compound, symmetry, functional, result
GaTi5O8, C2/m, ML-DFT-r2SCAN, bulk resistivity × electron mean free path 58.4 ×10⁻¹⁶ Ω m²
Sc2Sn9O13, C2/m, ML-DFT-r2SCAN, longitudinal speed of sound 3.81 km s⁻¹
Ba2Ir4CuSb3, P-4m2, ML-DFT-r2SCAN, ΔHf (incl. SOC) -0.45 eV atom⁻¹
FeNi2Si2, Pmmn, ML-DFT-r2SCAN, imaginary dielectric function ε2(633 nm) 19.3
Ba3Ca3O8, P-1, ML-r²SCAN+U shifted to the HSE06 gap, ideal PCE at 0.5 μm absorber thickness (direct transitions only) 0.0 %
AgNiSn, F-43m, ML-DFT-r2SCAN, "ε″ (interband, 0.75 eV) 18.6"
BaAu2GaPt, P4/nmm, ML-DFT-r2SCAN, hyperbolic spectral bandwidth Δ(ħω) 0.000 eV
Y3In6Ga3Si2S24, I4mm, ML-r²SCAN+rVV10 and r²SCAN, polaronic hole mass 3.67 mₑ